Q: What does ML-r²SCAN and r²SCAN+rVV10 give for KSbS₃ [R3̄]?
A: The static permittivity is 10.6.

Task: estimate the ML-r²SCAN+U and HSE06 result for SrLaNiTaO₆ [F4̄3m].
Answer: static permittivity 35.0